Surrogate-model predictions for possibly hypothetical materials (not first-principles results)

ML-r²SCAN gives NbPt6Sn intermetallic in P-6m2 a ρλ along the worst axis of 30.8 ×10⁻¹⁶ Ω m².
ML-r2SCAN+rVV10 gives neutral V_Zn in kesterite Ag2ZnSiSe4 (Zn-rich growth conditions) a total moment difference (final − initial) of 0.00 μ_B.
ML-r2SCAN+rVV10 shifted to the HSE06 gap gives the francium palladium bromide Fr2PdBr6 in Fm-3m an α_dir(589 nm) of 3.0 per μm.
ML-r²SCAN gives the calcium lanthanum nickel arsenide Ca3LaNi16As8 in R-3m a lowest bare plasma energy over all polarisations of 1.76 eV.
ML-r²SCAN predicts that Nb4N2SbHf in P-6m2 has an imaginary dielectric function ε2 (interband only) at 1.5 eV of 31.4.
ML-r²SCAN gives Nb3Fe2Cu3 in P-62m a V/N of 14.2 Å³/atom.
ML-r²SCAN predicts that CaLaTm intermetallic in P4/nmm has a universal anisotropy index A^U of 1.25.
ML-r²SCAN predicts that YRh2Zn10 intermetallic in Fmmm has an αs (opaque sample) of 30.7 %.
ML-r²SCAN gives Ba1 Co1 Fe1 Ge1 Mg1 in I4/mmm a density ρ of 5.40 g/cm3.
ML-r²SCAN predicts that the bismuth lanthanum oxide BiLa3O6 in C2/m has an electron–LO-phonon coupling constant αe of 3.55.
ML-r²SCAN gives Sc4Pd3Ru intermetallic in P4/mmm a Pugh's ductility index (B/G) of 2.73.
ML-r²SCAN predicts that CaCr3GaGePd14 in Cmce has an imaginary dielectric function ε2 (interband only) at 1 eV of 41.6.